# Output of a DFT surrogate for known or invented materials

ML-r2SCAN shifted to the HSE06 gap gives Pr2Ta3O8Se2 in Pnnm a photon energy at which the direct absorption coefficient reaches 10 μm⁻¹ of 2.46 eV. ML-r²SCAN gives MgRh4Zn2N in R-3m a reflectance at 633 nm of 54.2 %.